# Neural-network predictions for known or invented materials

At the ML-DFT-HSE06 level, K3Na3V2S6O24 [I212121] shows an estimated band-gap energy of 3.42 eV.
At the ML-GW (G0W0 from r2SCAN) level, Ba2NiB2H10C10O9 [No. 12] shows an estimated band-gap energy of 5.18 eV.
According to ML-DFT-HSE06, Cr6Na14Ge2Sb3S26 [No. 47] has an estimated band-gap energy of 0.87 eV.
According to ML-G0W0 with spin-orbit coupling, W4Pb3Se4S4Cl6 [No. 14] has an estimated band-gap energy of 2.04 eV.
At the ML-DFT-HSE06 level, Tl3Cs2Cl5 [No. 12] shows an estimated band-gap energy of 3.90 eV.
According to ML-QSGW, NaGeS2 [No. 10] has an estimated band-gap energy of 3.47 eV.
According to ML-HSE06+D3, Ga2InAu3S6 [No. 82] has an estimated band-gap energy of 1.26 eV.
According to ML-DFT-HSE06, ZrCu4Ir3Pt8 [R-3m] has an estimated band-gap energy of 0.00 eV.
According to ML-DFT-HSE06, BeCu2SiSe4 [No. 121] has an estimated band-gap energy of 1.68 eV.
According to ML-PBE0, TaZrLuO6 [No. 149] has an estimated band-gap energy of 6.48 eV.
According to ML-DFT-HSE06, Cu2Ca2SbP [No. 187] has an estimated band-gap energy of 0.11 eV.
According to ML-DFT-HSE06, NpFeBaO5 [No. 15] has an estimated band-gap energy of 2.45 eV.
At the ML-DFT-HSE06 level, Bi7In2Li7S17 [No. 34] shows an estimated band-gap energy of 1.83 eV.
At the ML-DFT-HSE06 level, PbGa2In2Sr3S8 [No. 36] shows an estimated band-gap energy of 1.99 eV.
According to ML-DFT-HSE06, AlZr12Hf6N [No. 189] has an estimated band-gap energy of 0.00 eV.
At the ML-DFT-HSE06 level, orthorhombic lithium magnesium nitride shows an estimated band-gap energy of 3.46 eV.